Provenance: each value below was estimated by a machine-learned model emulating the named method, and none was calculated or measured. Some random noise has been added.

Question: For a substitutional B atom at the plane of contact between ZrSi$_2$ and Ge(110) (remark: an idealized interface), what is the bulk-to-interface transfer energy (dopant energy at the best interface site minus that in the semiconductor) in ML-predicted r2SCAN meta-GGA? Answer: about -0.3 eV.
According to ML-predicted r2SCAN meta-GGA, the interface segregation energy (referenced to the dopant inside the semiconductor, negative if the best interface site attracts it) for an interface between Ti$_5$Si$_3$ and SiGe(001) containing interstitial Cr (remark: an idealized interface) equals -3.42 eV.
The table lists the ML-predicted r2SCAN meta-GGA energy of segregation (dopant at the optimal interface site minus dopant in the semiconductor) for the Ru interstitial at the interface between NbAu$_2$ (relaxed from COD 1510446) and Si(111) (remark: an idealized interface) as -1.35 eV.
At the ML-predicted r2SCAN meta-GGA level, the best-site segregation energy (interface minus semiconductor interior) for the VGe$_2$/Si(001) heterointerface hosting the Co interstitial (remark: an idealized interface) is -1.9 eV.
The ML-predicted r2SCAN meta-GGA value of the segregation energy (minimum dopant energy over interface sites minus its energy within the semiconductor) for the B interstitial located at the Si(001)/Lu$_5$Si$_3$ (relaxed from COD 7222809) boundary (remark: an idealized interface) is -3.69 eV.
If ML-predicted r2SCAN meta-GGA is used for the N_i defect at the V$_3$Si/Si(110) interface (remark: an idealized interface), the resulting best-site segregation energy (interface minus semiconductor interior) is about -1.2 eV.
For one Al atom in place of a host Si atom at the interface of Si(110) with an overlayer of ZrMo$_2$ (remark: an idealized interface), ML-predicted r2SCAN meta-GGA gives the dopant segregation energy as -1.7 eV.
Modelling the Ta$_5$Si$_3$ (relaxed from COD 1528331)/Ge(001) heterointerface hosting substitutional Zn on the Ge site (remark: an idealized interface) with ML-predicted r2SCAN meta-GGA, one finds that the interfacial segregation energy is -1.2 eV.
System: Al on a host lattice site at the buried interface of Ta$_2$B-covered Si(110) (remark: an idealized interface); functional: ML-predicted r2SCAN meta-GGA; segregation energy per dopant atom: -1.5 eV.
Within the ML-predicted r2SCAN meta-GGA approximation, the interfacial segregation energy (energy at the preferred interface site, taking the semiconductor interior as zero) for Be substituting for Si at an interface site in the HfH$_2$ (relaxed from COD 2310961)/Si(001) stack (remark: an idealized interface) takes the value -2.35 eV.
Result for S on a host lattice site at the interface of Ge(110) with an overlayer of Ti$_5$Si$_3$ (remark: an idealized interface), ML-predicted r2SCAN meta-GGA level, segregation energy (negative when the best interface site is more stable than a site inside the semiconductor): about -3.3 eV.
Turning to the Ge_Si substitutional defect at an interface site in the Nb$_3$Ge/Si(111) stack (remark: an idealized interface), the ML-predicted r2SCAN meta-GGA bulk-to-interface transfer energy (dopant energy at the best interface site minus that in the semiconductor) amounts to about -0.3 eV.
Applied to La on SiGe(001) with substitutional Se at the interface (remark: an idealized interface), ML-predicted r2SCAN meta-GGA gives the segregation energy (final minus initial energy as the dopant leaves the semiconductor interior for the best interface site) as about -4.1 eV.
Turning to one Zr atom in an interstitial position at an interface site in the TaN/Si(111) stack (remark: an idealized interface), the ML-predicted r2SCAN meta-GGA segregation energy per atom (most stable interface position minus a position inside the semiconductor) amounts to -2.51 eV.
Question: For the HfGe$_2$/Ge(001) heterointerface hosting Be at a site normally held by Ge (remark: an idealized interface), what is the segregation energy (energy change on moving the dopant from inside the semiconductor to its most stable interface site) in ML-predicted r2SCAN meta-GGA? Answer: -0.82 eV.
The short answer is that the ML-predicted r2SCAN meta-GGA dopant segregation energy for the Pd_i defect at the junction of IrGe and Ge(110) (remark: an idealized interface) is -1.7 eV.
